tetragonal K2Mg2AsP in P4mm / ML-hybrid DFT (HSE06) / estimated energy gap 2.23 eV
triclinic Ag2HgSiSe2S2 in P-1 / ML-hybrid DFT (HSE06) / estimated energy gap 1.52 eV
triclinic CsInBr4 (cesium indium bromide) in P-1 / ML-hybrid DFT (HSE06) / estimated energy gap 4.09 eV
monoclinic K2Bi(CO3)(PO4) in P21/m / ML-hybrid DFT (HSE06) / estimated energy gap 5.15 eV
Sr3NiTlO6 in C2/c / ML-hybrid DFT (HSE06) / estimated energy gap 2.21 eV
orthorhombic Mg2CdS3 (magnesium cadmium sulfide) in Cmc21 / ML-hybrid DFT (HSE06) / estimated energy gap 3.71 eV
trigonal MgZn2N2 (magnesium zinc nitride) in P-3m1 / ML-hybrid DFT (HSE06) / estimated energy gap 1.34 eV
Cs3PdRh3S8 in R-3m / ML-hybrid DFT (HSE06) / estimated energy gap 1.46 eV
tetragonal Ge11Sb6 in I-4 / ML-hybrid DFT (HSE06) / estimated energy gap 0.55 eV
triclinic In2SBr8 in P-1 / ML-hybrid DFT (HSE06) / estimated energy gap 3.02 eV
monoclinic Tl3La2CeTe6 (thallium lanthanum cerium telluride) in C2/m / ML-hybrid DFT (HSE06) / estimated energy gap 2.03 eV
trigonal Fr2ScMgSnSb in P3m1 / ML-hybrid DFT (HSE06) / estimated energy gap 0.59 eV
cubic Tb3Ga5Se12 (terbium gallium selenide) in Ia-3d / ML-hybrid DFT (HSE06) (remark: 4f levels left out) / estimated energy gap 1.77 eV
Rb2LiAlF6 in R-3m / ML-GW (G0W0@r²SCAN) / estimated energy gap 11.26 eV
tetragonal Mg3Hg2Se5 (magnesium mercury selenide) in I-4m2 / ML-G0W0 with spin-orbit coupling / estimated energy gap 1.71 eV
orthorhombic Cs2MgSe2 (cesium magnesium selenide) in Ibam / ML-hybrid DFT (HSE06) / estimated energy gap 3.35 eV